# Neural-network predictions for real and hypothetical materials

With ML-HSE06, we obtain for S-site N in Ag2MgSiSe3S (Cm) (remark: further charges may be stable) a (1-/0) level relative to the valence band maximum of 0.2 eV.
Calculations on S-site F in ordered Hf0.75Zr0.25S2 (R-3m) with ML-r²SCAN+rVV10 with HSE06 band edges (remark: further charges may be stable) yield a (1-/0) level relative to the valence band maximum of 1.9 eV.
With ML-HSE06, we obtain for Be on Al's site in AgMg2AlTe4 (I-42m) (remark: further charges may be stable) a (1-/0) level relative to the valence band maximum of 0.3 eV.
Calculations on Hf on Al's site in Al4C3 (R-3m) with ML-DD-RSH-CAM (remark: further charges may be stable) yield a (1-/0) level relative to the valence band maximum of 2.6 eV.
Calculations on Ag on Cd's site in CdTe (F-43m) with ML-r²SCAN+rVV10 with HSE06 band edges (remark: further charges may be stable) yield a (1-/0) level relative to the valence band maximum of 0.2 eV.
With ML-r²SCAN+rVV10 with HSE06 band edges, we obtain for In-site Mn in Cd3In3Te2P3S (Pmn2_1) (remark: further charges may be stable) a (1-/0) level relative to the valence band maximum of 0.3 eV.
With ML-DD-RSH-CAM, we obtain for a Sn antisite on the S site in CSnS3 (Pnma) (remark: further charges may be stable) a (1-/0) level relative to the valence band maximum of 1.5 eV.
With ML-HSE06, we obtain for Se-site N in TeSe5 (C2) (remark: further charges may be stable) a (1-/0) level relative to the valence band maximum of 0.5 eV.
With ML-HSE06, we obtain for Bi-site Ni in Bi2O3 (bismuth oxide) (Pbcn) (remark: further charges may be stable) a (1-/0) level relative to the valence band maximum of 0.8 eV.
With ML-DD-RSH-CAM, we obtain for a F-site vacancy in YSF (yttrium fluorosulfide) (R-3m) (remark: further charges may be stable) a (1-/0) level relative to the valence band maximum of 4.1 eV.
Calculations on Co on Zr's site in Ca3ZrSi2O9 (P21/c) with ML-r²SCAN with HSE06 band edges (remark: further charges may be stable) yield a (1-/0) level relative to the valence band maximum of 2.0 eV.
Calculations on P on Te's site in BaCaTe4 (P4/nbm) with ML-r²SCAN+rVV10 with HSE06 band edges (remark: further charges may be stable) yield a (1-/0) level relative to the valence band maximum of 0.0 eV.